Machine-learning estimates, not calculations

| Formula | Space group | System | Method | Remark | Result |
|---|---|---|---|---|---|
| β-Si3N4 | - | Sn-on-Si substitution with Si at a site normally held by N as its nearest neighbour | ML-HSE06 | - | binding energy with pair and constituents neutral 1.7 eV |
| zinc-blende GaP | - | Sc at a site normally held by Ga immediately neighbouring a vacancy on the Ga sublattice | ML-predicted HSE06 | - | binding energy with the Fermi level at the conduction band's bottom 0.16 eV |
| alpha-quartz silicon(IV) oxide | P3_221, no. 154 | complex of substitutional Na on the Si site and the vanadium interstitial | ML-estimated DFT-HSE06 | shallow levels aren't counted | transition level ε(2-/3-) measured from the VBM 7.6 eV |
| zinc-blende AlAs | F-43m | Hf_Al-Zr_Al pair | ML-HSE06 | - | binding energy (positive if they attract) (Hf_Al(+1) + Zr_Al(+1) → Hf_Al–Zr_Al(+2)) -0.22 eV |
| rutile SnO2 | - | first-neighbour pair formed by one Cd atom in place of a host Sn atom and the Ca_Sn substitutional defect | ML-estimated HSE06 | - | binding energy (positive if they attract) (Fermi level at mid-gap) 0.14 eV |
| TiO2 | P42/mnm | Fe migration by the interstitial mechanism, rutile, charge +4 | estimated r2SCAN | - | migration energy 1.35 eV |
| zircon-type HfSiO4 | - | Ta on the Si sublattice in the first coordination shell of La occupying one Hf site | surrogate HSE06 | - | binding energy in the neutral charge state 5.48 eV |
| m-HfO2 | - | Mn at a site normally held by Hf as a nearest neighbour of a single La atom replacing Hf | ML-estimated HSE06 | - | defect-pair binding energy for La_Hf(0) + Mn_Hf(+1) → La_Hf–Mn_Hf(+1) 0.74 eV |
| Cu2O | Pn-3m | 1NN complex of Re occupying one Cu site with Ni on the Cu sublattice | ML-predicted HSE06 | - | binding energy with the Fermi level at mid-gap 0.35 eV |
| α-Al2O3 | - | interstitial Fe atom and K on the Al sublattice on neighbouring sites | surrogate HSE06 | - | complex binding energy, K_Al(0) + Fe_i(+3) → K_Al–Fe_i(+3) 1.19 eV |
| rutile GeO2 | - | Ge vacancy beside Fe at a Ge site | ML-predicted HSE06 | - | E_B (neutral) 0.91 eV |
| wurtzite AlN | - | Sb_Al substitutional defect in the first coordination shell of As at a site normally held by Al | ML-estimated HSE06 | shallow levels aren't counted | energy of the +1/0 transition above the valence band top 3.45 eV |
| cubic ZnSe | - | nearest-neighbor pair of a vacancy on the Zn site and B substituting for Zn | surrogate HSE06 | shallow levels aren't counted | ε(+1/0) above the valence band maximum 0.34 eV |
| monoclinic Ga2O3 | - | Fe on Ga's site next to Mo on Ga's site | surrogate HSE06 | shallow levels aren't counted | 0/-1 ionization level above the VBM 3.84 eV |
| diamond cubic Si | Fd-3m | interstitial Mn next to interstitial vanadium (V, which isn't a vacancy) | ML-predicted hybrid DFT (HSE06) | - | E_bind ((Mn_i-vanadium_i) (q = +1) formed from Mn_i (q = 0) + vanadium_i (q = +1), isolated defects minus complex) 1.11 eV |
| HfZrO4 | Pc | 1NN complex of the Be_Hf substitutional defect with Al at a site normally held by Hf, an ordered alloy | ML-estimated HSE06 | - | binding energy (positive if they attract) (Fermi level at the host's own trapped hole's level) 1.19 eV |
| monoclinic ZrO2 | - | nearest-neighbor pair of a Na_i interstitial and Ta substituting for Zr | surrogate HSE06 | - | defect-pair binding energy for Ta_Zr(0) + Na_i(-1) → Ta_Zr–Na_i(-1) 0.32 eV |
| 2H-MoS2 | P63/mmc | N interstitial as a nearest neighbour of the I-on-S substitution | ML-predicted HSE06 | - | E_B (neutral) 1.03 eV |
| wurtzite GaN | - | Br substituting for N paired with a Ga_i interstitial | ML-estimated HSE06 | shallow levels aren't counted | ε(+5/+3) above the valence band maximum 1.4 eV |
| 3C-SiC | - | F_Si-Na_i pair | surrogate HSE06 | - | pair binding energy at total charge +1 1.33 eV |
| diamond-cubic Ge | - | extra, interstitial nitrogen atom next to an oxygen atom at an interstitial site | ML-HSE06 | shallow levels aren't counted | transition level for +1/0 relative to the VBM 0.61 eV |
| zinc-blende GaAs | - | complex of interstitial K and one N atom in an interstitial position at nearest-neighbour separation | surrogate HSE06 | - | E_B (neutral) 1.44 eV |
| BN | F-43m | extra Li atom between lattice sites and Y occupying one B site side by side | ML-estimated HSE06 | - | equilibrium binding energy at the valence band's top 0.36 eV |
| wurtzite ZnO | - | extra, interstitial Cr atom paired with an extra, interstitial Na atom | ML-HSE06 | - | stabilization energy of the pair in Cr_i(+3) + Na_i(+1) → Cr_i–Na_i(+4) -1.19 eV |